# Approximate values from a learned model

When ordered Sr$_{0.5}$Ca$_{0.5}$HPO$_4$ in P2$_1$/c is calculated with ML-DFT-r2SCAN, the effective mass of holes is 13.0 m₀.
When LiTl$_3$Bi$_3$AuBr$_{22}$ in C2/c is calculated with ML-r2SCAN+rVV10, the effective mass of holes is 4.6 m₀.
When Rb$_2$NaTaSe$_2$S$_2$ in P-1 is calculated with ML-r2SCAN+rVV10, the effective mass of holes is 2.41 m₀.
We ran ML-DFT-r2SCAN on sodium disilicate (Na$_2$Si$_2$O$_5$) in Pbam and found that its effective mass of holes is 6.6 m₀.
When Lu2BeO4 in I4/mmm is calculated with ML-DFT-r2SCAN, the effective mass of holes is 1.31 m₀.
We ran ML-DFT-r2SCAN on CaVO$_3$F in P2$_1$/m and found that its effective mass of holes is 5.0 m₀.
We ran ML-r2SCAN+rVV10 on Hg5Be5Te3Se5S2 in P1, no. 1 and found that its effective mass of holes is 0.60 m₀.
When Rb$_2$BiThO$_6$ in Fm-3m is calculated with ML-DFT-r2SCAN, the effective mass of holes is 2.36 m₀.